Calculated results with some random noise added

Q: What does approximate HSE06 give for silicon replacing a hafnium atom next to substitutional yttrium on the hafnium sublattice in HfO2 [Pca21] (remark: the host may rearrange around Si_Hf–Y_Hf(+1))?
A: The transition level above valence band (+1/0) is 0.64 eV.